Estimates for ideal, clean interfaces

- I4/mmm Sr3Ti2O7(001) on Cmcm AgCuS(010): ML-predicted r²SCAN+rVV10 work of separation 0.37 J m⁻²
- tetragonal SrHCl (001)/orthorhombic YCuS$_{2}$ (100) interface: ML-predicted r²SCAN+rVV10 work of separation 0.48 J m⁻²
- ζ-Fe2N-type W$_{2}$C (010)/orthorhombic CuSe$_{2}$ (001) interface: ML-predicted r²SCAN+rVV10 work of separation 3.13 J m⁻²
- MAX-phase Zr$_{2}$InN (0001)/L12-ordered CuAu$_{3}$ (111) interface: ML-predicted r²SCAN+rVV10 work of separation 3.68 J m⁻²
- rhombohedral As (0001)/tetragonal Bi$_{2}$O$_{2}$Se (101) interface: ML-predicted r²SCAN+rVV10 (remark: this method failed a lab check: work of separation) work of separation 0.35 J m⁻²
- Na (110) on Sr-terminated SrZrO$_{3}$ (101) (orthorhombic perovskite type): ML-predicted r²SCAN+rVV10 (remark: this method failed a lab check: a work of adhesion's change between two substrates) work of separation 0.51 J m⁻²
- Pm-3m LaSn3(110) on Cmcm ScSi(001): ML-predicted r²SCAN+rVV10 work of separation 1.58 J m⁻²
- P6/mmm AlB2(10-12) on F-43m NiMnSb(111): ML-predicted r²SCAN+rVV10 work of separation 3.08 J m⁻²
- Pnma HfSi(001) on Pnma Ni2Si(100): ML-predicted r²SCAN+rVV10 work of separation 4.14 J m⁻²
- α-Ta (110)/wurtzite-stannite Cu$_{2}$HgSiS$_{4}$ (010) interface: ML-predicted r²SCAN+rVV10 (remark: this method failed a lab check: work of separation) work of separation 2.68 J m⁻²
- rutile-type IrO$_{2}$ (110)/triclinic In$_{4}$Sn$_{3}$O$_{12}$ (01$\bar{1}$) interface: ML-predicted r²SCAN+rVV10 (remark: this method failed a lab check: work of separation) work of separation 2.07 J m⁻²
- hexagonal Ru (10$\bar{1}$0)/orthorhombic BaI$_{2}$ (001) interface: ML-predicted r²SCAN+rVV10 (remark: this method failed a lab check: work of separation) work of separation 1.17 J m⁻²
- R-3m TlErS2(0001) on Fm-3m CaO(100): ML-predicted r²SCAN+rVV10 work of separation 0.24 J m⁻²
- β-Co (111)/orthorhombic Ni$_{2}$Si (101) interface: ML-predicted r²SCAN+rVV10 work of separation 4.29 J m⁻²
- P-4m2 InGaSb2(100) [zincblende (110)] on Pm-3m KMgH3(110): ML-predicted r²SCAN+rVV10 work of separation 0.62 J m⁻²
- P63/mmc Er(10-10) on Cmc21 Gd3GaO6(110): ML-predicted r²SCAN+rVV10 (remark: this method failed a lab check: work of separation) work of separation 2.56 J m⁻²
- B2 LiTl (100)/cubic TiN (100) interface: ML-predicted r²SCAN+rVV10 work of separation 1.26 J m⁻²
- B2 PrCd (111)/cubic TbHg (111) interface: ML-predicted r²SCAN+rVV10 work of separation 2.89 J m⁻²
- cubic LaRh$_{2}$ (110)/rhombohedral KPrO$_{2}$ (10$\bar{1}$4) interface: ML-predicted r²SCAN+rVV10 (remark: this method failed a lab check: work of separation) work of separation 1.14 J m⁻²
- hexagonal Pt$_{2}$Si$_{3}$ (0001)/orthorhombic Ag$_{2}$BaSnS$_{4}$ (010) interface: ML-predicted r²SCAN+rVV10 (remark: this method failed a lab check: work of separation) work of separation 0.93 J m⁻²
- face-centered cubic Ni (110)/cubic Cu$_{3}$Au (111) interface: ML-predicted r²SCAN+rVV10 work of separation 3.28 J m⁻²
- Ni(111) on Pb-ended PbTiO3(100) (tetragonal perovskite structure): ML-predicted r²SCAN+rVV10 (remark: this method failed a lab check: a work of adhesion's change between two substrates) work of separation 1.13 J m⁻²
- monoclinic TaSb$_{2}$ (10$\bar{1}$)/cubic Ir (110) interface: ML-predicted r²SCAN+rVV10 work of separation 3.4 J m⁻²
- hexagonal CuS (0001)/cubic Rb$_{2}$PbCl$_{6}$ (111) interface: ML-predicted r²SCAN+rVV10 (remark: this method failed a lab check: work of separation) work of separation 0.86 J m⁻²
- cubic TiW (110) [bcc (110)]/orthorhombic CaAg (001) interface: ML-predicted r²SCAN+rVV10 work of separation 2.22 J m⁻²
- P21/c Ag2SiS3(10-1) on R-3m Sr2NBr(0001): ML-predicted r²SCAN+rVV10 work of separation 0.33 J m⁻²
- R-3m PtTe(0001) on Pm-3n Mo3Si(100): ML-predicted r²SCAN+rVV10 work of separation 2.27 J m⁻²
- Re (0001) on Si$_{3}$N$_{4}$ (10$\bar{1}$0) (β-silicon nitride structure): ML-predicted r²SCAN+rVV10 (remark: this method failed its lab check) work of separation 2.7 J m⁻²
- cubic HfRu (111)/trigonal TiS$_{2}$ (0001) interface: ML-predicted r²SCAN+rVV10 (remark: this method failed a lab check: work of separation) work of separation 2.58 J m⁻²
- hexagonal Sc$_{5}$Ge$_{3}$ (0001)/body-centered cubic Mo (111) interface: ML-predicted r²SCAN+rVV10 work of separation 4.07 J m⁻²
- hexagonal AuSn (10$\bar{1}$1)/orthorhombic Ir$_{2}$Si (001) interface: ML-predicted r²SCAN+rVV10 work of separation 2.56 J m⁻²
- Pbam Bi2Al4O9(001) on P42/nmc Zn3P2(001): ML-predicted r²SCAN+rVV10 work of separation 0.71 J m⁻²